# Neural-network predictions for known or invented materials (not simulated directly)

## triclinic B$_2$Be$_3$O$_{10}$Rh$_3$ [P1]
ML-r2SCAN+U results
universal anisotropy index: 0.80